Estimates, from a fitted model

Columns: ML-estimated bandgap [eV]; ML-estimated enthalpy of formation from the elements [eV/atom]; ML-estimated hardness [GPa]; ML-estimated coefficient of linear thermal expansion [10⁻⁶/K]
Cs2KFe0.75Ti0.25F6 = 3.70, -3.06, 1.85, 23
BiSmO3 (Pnma, orthorhombic) = 2.74, -2.49, 4.90, 11
Ni2SiS4 (I-42m, tetragonal) = 1.43, -0.63, 4.27, 13
Tm0.85Y0.15CrO3 = 3.19, -3.23, 14.0, 9
TbAl6InS12 = 2.95, -1.39, 3.23, 10
Na2Ge2Zn3S8 = 3.18, -0.90, 2.84, 13
KEuSeO = 1.77, -2.31, 2.14, 18
CuSbPbS2.3Se0.7 = 1.12, -0.38, 1.20, 13
Sr2.7La0.3Sn0.77Bi2.23Se8 = 0.74, -1.16, 1.24, 16
P4N3F11 (R3) = 7.77, -2.21, 1.87, 30
Si0.21Sn0.79 (Fd-3m) = 0.35, 0.03, 3.44, 5.4
Tm0.85La0.15VO4 = 3.59, -3.18, 6.7, 4.5
Ni0.25Fe10.75Si19 = 0.52, -0.34, 12.0, 9
Sn2.95Pb0.05N4 = 1.70, 0.02, 12.5, 6.6
Er0.85Ho0.15FeO3 = 2.04, -2.88, 9.6, 9
Al0.42Ga0.58CuTe2 = 1.54, -0.41, 2.67, 9
Tl2Pb2O7 = 1.78, -0.93, 5.3, 9
Ta4GaO8 = 0.44, -2.61, 13.1, 7.1
Ga4Cu1.8Cs0.2Te7 = 1.13, -0.43, 2.44, 10
Si0.2Te0.07Pb0.93Se0.8 = 0.75, -0.40, 1.10, 18
Gd2TiNiO6 = 2.68, -3.18, 9.0, 10
Cs2RbErCl5.1F0.9 = 7.18, -2.65, 0.66, 32
TlH3C6Cl2Se = 2.83, -0.02, 1.49, 28
Co2(H4BiO6)(H6BiO6)·2H2O = 2.67, -1.08, 2.05, 20
CsBa2Nb2.8Ta0.2O10 = 3.32, -3.04, 5.8, 12
Mn(AsO2)2 (P42/mbc) = 3.19, -1.60, 2.47, 10
GaAs0.02P0.98 = 2.23, -0.52, 8.8, 5.0
Al2Ag2S3Bi2Br8 = 2.01, -0.84, 0.91, 21
LaSeCl = 2.59, -2.50, 2.05, 16
Si0.6Ge0.4O2 = 7.09, -2.69, 10.3, 10
InGeAsSe = 0.81, -0.34, 2.26, 9
Y0.01Zn0.99O = 3.28, -1.83, 4.53, 4.4